Values estimated by a neural network for real and hypothetical materials (not calculations).

With ML-r2SCAN, we obtain for TiAgGe (Pca2₁) a reflectance (650 nm) of 51.7 %.

Calculations on ZrZn₁₂Bi₃ (P4/mmm) with ML-r2SCAN yield a reflectance (650 nm) of 70.3 %.

With ML-r2SCAN+rVV10, we obtain for Ba₂Au₃Si (Imm2) a reflectance (650 nm) of 51.6 %.

With ML-r2SCAN, we obtain for Si₂Ge₂IrPdAu₃ (Pmc2₁) a reflectance (650 nm) of 53.3 %.

With ML-r2SCAN, we obtain for Ca₁₀Cu₂Ag₁₀B₃ (C2/m) a reflectance (650 nm) of 67.1 %.

Calculations on Rh₂Cu (Immm) with ML-r2SCAN yield a reflectance (650 nm) of 77.1 %.

Calculations on TaAl₆Ni₉Au₂ (P6̄2m) with ML-r2SCAN yield a reflectance (650 nm) of 55.2 %.

With ML-r2SCAN, we obtain for Al₃ScSi₂C (Immm) a reflectance (650 nm) of 51.9 %.

With ML-r2SCAN, we obtain for Ca₂SiGe₄Sn₂ (I4/mmm) a reflectance (650 nm) of 62.6 %.

With ML-r2SCAN, we obtain for Zr2PdB2 (C2/m) a reflectance (650 nm) of 51.7 %.

Calculations on Pd2PtCu4 (R-3m) with ML-r2SCAN yield a reflectance (650 nm) of 67.2 %.

With ML-r2SCAN, we obtain for Ba₂CrO₄ (I4/mmm) a reflectance (650 nm) of 15.9 %.

With ML-r2SCAN, we obtain for Ca3La4Si8Ni4Pd6 (P-3m1) a reflectance (650 nm) of 48.7 %.

Calculations on La₂MnIr₆ (Fm3̄m) with ML-r2SCAN yield a reflectance (650 nm) of 61.2 %.

Calculations on YPt4Ga6 (P-6m2) with ML-r2SCAN yield a reflectance (650 nm) of 66.3 %.

With ML-r2SCAN, we obtain for CoPd6Se (P4/mmm) a reflectance (650 nm) of 64.5 %.

With ML-r2SCAN, we obtain for Y₁₁In₄Fe₉Pd₄₇ (Pmmm) a reflectance (650 nm) of 59.4 %.

With ML-r2SCAN, we obtain for Ta₂Ge₃ (Fdd2) a reflectance (650 nm) of 52.0 %.

Calculations on Y₉Rh₃C₄N₈ (P1̄) with ML-r2SCAN yield a reflectance (650 nm) of 30.6 %.

Calculations on LaNbPF (P4/nmm) with ML-r2SCAN yield a reflectance (650 nm) of 40.7 %.

Calculations on Au2ZrGa (Cmcm) with ML-r2SCAN yield a reflectance (650 nm) of 56.0 %.

Calculations on MgZn₄Al₂ (I4/mmm) with ML-r2SCAN yield a reflectance (650 nm) of 82.9 %.

With ML-r2SCAN, we obtain for TiCoRh2 (P4/mmm) a reflectance (650 nm) of 60.7 %.

With ML-r2SCAN, we obtain for Sr₂ZnGa₃ (Pmm2) a reflectance (650 nm) of 60.3 %.

With ML-r2SCAN, we obtain for YbSc₃Sn₈Pt₄ (Pnma) a reflectance (650 nm) of 53.9 %.

With ML-r2SCAN, we obtain for LiCeCu₂P₂ (P3̄m1) a reflectance (650 nm) of 45.3 %.

With ML-r2SCAN, we obtain for Mg₇Al₂₄B₂Ir₇Ru₄ (P2₁/m) a reflectance (650 nm) of 48.0 %.

Calculations on ZrSb2 (Cmce) with ML-r2SCAN+rVV10 yield a reflectance (650 nm) of 52.0 %.

Calculations on Ba₃Ca₂La₅Mg₅In₅ (Pmmm) with ML-r2SCAN yield a reflectance (650 nm) of 59.0 %.

With ML-r2SCAN, we obtain for BaIrZnPd₂ (P4/mmm) a reflectance (650 nm) of 50.3 %.

Calculations on Ca₅Cu₅Zn₂ (C2/m) with ML-r2SCAN yield a reflectance (650 nm) of 71.5 %.

Calculations on UGa₂ (P6/mmm) with ML-r2SCAN yield a reflectance (650 nm) of 51.8 %.